Estimated by a model fitted to DFT

Within ML-r2SCAN, In_int in charge state +3 in SnO (tetragonal) is found to have a migration barrier of 0.8 eV. Within ML-r2SCAN, N on interstitial sites in the +1 charge state in α-quartz SiO2 is found to have an energy barrier for diffusion (excluding formation) of 1.36 eV. Within ML-estimated r2SCAN, mobile interstitial Zn, q = +2 in cuprite Cu2O is found to have a migration barrier of 0.36 eV. Within ML-r2SCAN, N_Si bound to a nearest-neighbour Si vacancy in charge state 0 in SiC [F-43m] (3C) is found to have a rate-limiting migration barrier of 5.9 eV. The Sc interstitial, q = +3 in zinc-blende ZnSe was studied in ML-predicted HSE06, where its migration barrier equals 1.33 eV. The Sb interstitial, q = -1 in bixbyite Sc2O3 was studied in surrogate HSE06, where its kinetic barrier to long-range diffusion equals 1.21 eV. Within ML-r2SCAN, interstitial Ag atoms in the +2 charge state in β-Si3N4 is found to have a migration barrier of 0.19 eV. Within estimated r2SCAN, mobile interstitial La carrying total charge +3 in ZrO2 [P42/nmc] (tetragonal) is found to have a migration enthalpy of 2.4 eV.